{"compound": "NaNbO3/LaScO3 heterojunction grown on Ba0.5Sr0.5HfO3(001)", "method": "an ML model of a dielectric-dependent hybrid+SOC", "remark": "this method failed a lab check", "valence-band offset (NaNbO3 minus LaScO3) [eV]": 0.38}
{"compound": "Sr0.5Pb0.5Hf0.25Ti0.75O3/KTaO3 on KTaO3(001)", "method": "an ML model of a dielectric-dependent hybrid+SOC", "remark": "this method failed a lab check", "valence-band offset (Sr0.5Pb0.5Hf0.25Ti0.75O3 minus KTaO3) [eV]": 0.99}
{"compound": "Na0.5Ag0.5TaO3/KTaO3 heterojunction grown on YLuO3(001)", "method": "an ML model of a dielectric-dependent hybrid+SOC", "remark": "this method failed a lab check", "valence-band offset (Na0.5Ag0.5TaO3 minus KTaO3) [eV]": 0.39}
{"compound": "LaLuO3/BaSnO3 on KNbO3(001)", "method": "an ML model of a dielectric-dependent hybrid+SOC", "remark": "this method failed a lab check", "valence-band offset (LaLuO3 minus BaSnO3) [eV]": 1.13}
{"compound": "La0.5Bi0.5LuO3/BiLuO3 heterojunction grown on PrScO3(001)", "method": "an ML model of a dielectric-dependent hybrid+SOC", "remark": "this method failed a lab check", "valence-band offset (La0.5Bi0.5LuO3 minus BiLuO3) [eV]": -0.12}
{"compound": "YAl0.5Sc0.5O3/YAlO3 heterojunction grown on PbSnO3(001)", "method": "an ML model of a dielectric-dependent hybrid+SOC", "remark": "this method failed a lab check", "valence-band offset (YAl0.5Sc0.5O3 minus YAlO3) [eV]": 0.06}
{"compound": "PbHfO3/Sr0.5Pb0.5Sn0.75Ge0.25O3 heterojunction grown on SrTiO3(001)", "method": "an ML model of a dielectric-dependent hybrid+SOC", "remark": "this method failed a lab check", "valence-band offset (PbHfO3 minus Sr0.5Pb0.5Sn0.75Ge0.25O3) [eV]": 0.35}
{"compound": "β-Ga2O3/β-Al0.25In0.5Ga1.25O3 heterojunction grown on β-Al1.25Ga0.75O3(010)", "method": "an ML model of a dielectric-dependent hybrid+SOC", "remark": "this method failed a lab check", "valence-band offset (β-Ga2O3 minus β-Al0.25In0.5Ga1.25O3) [eV]": -0.23}
{"compound": "β-Al0.25In0.25Ga1.5O3/β-AlGaO3 heterojunction grown on β-Al0.5Ga1.5O3(010)", "method": "an ML model of a dielectric-dependent hybrid+SOC", "remark": "this method failed a lab check", "valence-band offset (β-Al0.25In0.25Ga1.5O3 minus β-AlGaO3) [eV]": 0.04}
{"compound": "SrTiO3/La0.5Bi0.5InO3 heterojunction grown on LaAl0.75Ga0.25O3(001)", "method": "an ML model of a dielectric-dependent hybrid+SOC", "remark": "this method failed a lab check", "valence-band offset (SrTiO3 minus La0.5Bi0.5InO3) [eV]": -0.73}
{"compound": "Ca0.5Pb0.5Zr0.5Sn0.5O3/SrHfO3 heterojunction grown on Ba0.5Sr0.5HfO3(001)", "method": "an ML model of a dielectric-dependent hybrid+SOC", "remark": "this method failed a lab check", "valence-band offset (Ca0.5Pb0.5Zr0.5Sn0.5O3 minus SrHfO3) [eV]": 1.23}
{"compound": "AgTaO3/CaHf0.25Sn0.75O3 heterojunction grown on LSAT(001)", "method": "an ML model of a dielectric-dependent hybrid+SOC", "remark": "this method failed a lab check", "valence-band offset (AgTaO3 minus CaHf0.25Sn0.75O3) [eV]": 1.45}
{"compound": "β-(In0.125Ga0.875)2O3/β-(Al0.75Ga0.25)2O3 heterojunction grown on β-Al1.25In0.25Ga0.5O3(−201)", "method": "an ML model of a dielectric-dependent hybrid+SOC", "remark": "this method failed a lab check", "valence-band offset (β-In0.25Ga1.75O3 minus β-Al1.5Ga0.5O3) [eV]": 0.56}
{"compound": "Sr0.5Ca0.5HfO3/Ba0.5Sr0.5Sn0.5Ti0.5O3 heterojunction grown on SrTiO3(001)", "method": "an ML model of a dielectric-dependent hybrid+SOC", "remark": "this method failed a lab check", "valence-band offset (Sr0.5Ca0.5HfO3 minus Ba0.5Sr0.5Sn0.5Ti0.5O3) [eV]": -0.02}
{"compound": "Y0.5Bi0.5Al0.5Lu0.5O3/La0.5Y0.5Al0.25Sc0.75O3 heterojunction grown on SrTiO3(001)", "method": "an ML model of a dielectric-dependent hybrid+SOC", "remark": "this method failed a lab check", "valence-band offset (Y0.5Bi0.5Al0.5Lu0.5O3 minus La0.5Y0.5Al0.25Sc0.75O3) [eV]": 1.09}
{"compound": "LaInO3/LaLuO3 on PbZr0.5Hf0.5O3(001)", "method": "an ML model of a dielectric-dependent hybrid+SOC", "remark": "this method failed a lab check", "valence-band offset (LaInO3 minus LaLuO3) [eV]": -0.18}